Na<sub>3</sub>Sc<sub>3</sub>Te<sub>4</sub>Se<sub>2</sub> in R-3m / ML-r2SCAN+rVV10 / hole eff. mass: 0.5 m_0
ZnTa<sub>2</sub>O<sub>5</sub> in Amm2, (013) surface plane / ML-PBEsol / work function Φ: 4.0 eV